Learned estimates of DFT results for possibly hypothetical materials.

ML-r²SCAN run on PtGaSn (#216) finished: formation energy from the elements = -0.53 eV per atom
ML-r²SCAN+rVV10 run on disilicon tritelluride (#15), neutral Te vacancy, Te-rich finished: formation enthalpy = 1.46 eV
ML-HSE run on ZnCdS2 (Pmn21), (100) surface, from the bulk band edges finished: E_vac − E_VBM = 6.60 eV
ML-r²SCAN+rVV10 with HSE06 band edges run on monolayer phosphorene on Pd(111) (remark: this method failed a lab check) finished: n-SBH = 0.50 eV
ML-r²SCAN run on Th₉Ti₂Co₄Bi₃ (#44) finished: plasma frequency = 1.91 eV
ML-HSE run on Si₀.₇₈Ta₀.₁₃Ti₀.₀₉O₁.₀₅N₀.₆₇ glass (remark: a learned potential made the glass) finished: predicted band gap E_g including band-tail states = 3.10 eV
ML-r²SCAN+rVV10 run on (112̄1)-oriented V₂InBiO surface (#162) finished: workfunction = 4.06 eV
ML-HSE06+SOC run on junction between Al₀.₀₆₂₅Ga₀.₉₃₇₅P and AlP, pseudomorphic on GaAs(110) (remark: this method failed a lab check) finished: hole barrier from Al₀.₀₆₂₅Ga₀.₉₃₇₅P into AlP = 0.56 eV
ML-r²SCAN+U, with HSE06's ε∞ run on Cu₂Ta₂O₇ (#15) finished: static dielectric constant κ = 11.4
an ML model of the study of adsorption in HSE06 (starting from r²SCAN's structures) run on ZrTi2Ru (P-31m), (10-10) surface finished: HSE06-calculated hydrogen adsorption energy ΔE_H = -1.15 eV
ML-r²SCAN+rVV10 run on (100)-oriented Co₂RaTe₃O₁₂ surface (#62) finished: E_vac − E_VBM = 5.34 eV
ML-r²SCAN run on Sc₃Ni₂Pd (#123) finished: predicted band-gap energy = 0.00 eV
ML-r²SCAN+rVV10 run on (101̄)-oriented RbTlGa₂S₄ surface (#8) finished: γ_surf = 0.40 J/m^2
ML-RPBE run on (101)-oriented Cu₂STeO₂ surface (#44) finished: RPBE adsorption energy of OH = 0.56 eV
ML-r²SCAN run on (100)-oriented CrIn₅Pb₂ surface (#123) finished: γ_surf = 0.43 J/m^2
ML-r²SCAN+rVV10 run on Mg₂NF(001)/TaSi₂(0001), coincidence cell 2 (remark: this method failed a lab check) finished: work of separation per unit area = 1.79 J/m^2